Estimated by a model fitted to DFT

Within surrogate r²SCAN+rVV10, Ag(111) on N-ended Ta2N(0001) (ε-Fe2N structure) (remark: this method has passed no lab check, and failed one on pairs that react) is found to have a work of separation of 1.3 J/m².
Within surrogate r²SCAN+rVV10, the RbLuS₂ (0001)/erbium oxyselenide (0001) interface is found to have a work of separation of 0.3 J/m².
Within surrogate r²SCAN+rVV10, the niobium digermanide (0001)/ferric oxide (0001) interface (remark: this method failed a lab check: work of separation) is found to have a work of separation of 2.1 J/m².
Within surrogate r²SCAN+rVV10, P63/mmc V2GaC(0001) on Fd-3m Mg2GeO4(111) (remark: this method failed a lab check: work of separation) is found to have a work of separation of 3.5 J/m².
Within surrogate r²SCAN+rVV10, the SmRh (111)/titanium trialuminide (101) interface is found to have a work of separation of 3.7 J/m².
Within surrogate r²SCAN+rVV10, FeB-type titanium monosilicide (110) covered by rhenium (0001) (remark: this method has passed no lab check, and failed one on pairs that react) is found to have a work of separation of 3.8 J/m².
Pm-3n V3Ge(100) on Pm-3m RuAl(100) was studied in surrogate r²SCAN+rVV10, where its work of separation equals 5.9 J/m².
Within surrogate r²SCAN+rVV10, the diyttrium carbide (0001)/nickel diantimonide (101) interface is found to have a work of separation of 2.6 J/m².
the yttrium sesquicarbide (100)/hafnium carbide (100) interface was studied in surrogate r²SCAN+rVV10, where its work of separation equals 1.6 J/m².
the indium monotelluride (110)/copper germanium sulfide (010) interface was studied in surrogate r²SCAN+rVV10 (remark: this method failed a lab check: work of separation), where its work of separation equals 0.7 J/m².
Within surrogate r²SCAN+rVV10, the gallium (111)/sodium peroxide (10-10) interface (remark: this method failed a lab check: work of separation) is found to have a work of separation of 1.2 J/m².
the titanium monoxide (20-1)/Cu₂CdSnTe₄ (001) interface was studied in surrogate r²SCAN+rVV10 (remark: this method failed a lab check: work of separation), where its work of separation equals 1.8 J/m².